Surrogate-model predictions

estimated hybrid DFT (HSE06) gives a Zr-for-Hf substitution adjacent to a Lu-for-Hf substitution in o-HfO$_{2}$ (space group Pca2$_{1}$) (remark: shallow levels aren't counted) a donor ionization energy (+/0) of 5.62 eV. estimated hybrid DFT (HSE06) gives a Sn-for-Al substitution adjacent to a N-for-O substitution in θ-Al$_{2}$O$_{3}$ (remark: shallow levels aren't counted) a (+/0) thermodynamic transition level above the valence band edge of 1.48 eV. ML-estimated hybrid DFT (HSE06) gives interstitial Co adjacent to Bi on a lattice site in diamond cubic Si a binding energy for neutral defects (positive if bound) of 0.24 eV. ML-hybrid DFT (HSE06) predicts that a Mg-for-Si substitution adjacent to an As-for-Si substitution in 4H-SiC (space group P6$_{3}$mc) has a binding energy for ($\mathrm{As_{Si}}$-$\mathrm{Mg_{Si}}$)[+] from $\mathrm{As_{Si}}$[+] + $\mathrm{Mg_{Si}}$[0] (positive if bound) of 0.17 eV.